Crystal, Space group, Case, Theory, Energy required to interchange two atoms on nearby lattice sites [eV]
Pd3In2Se2, R-3m, "In and Pd on each other's sites, charge: 0", ML-r2SCAN, 1.93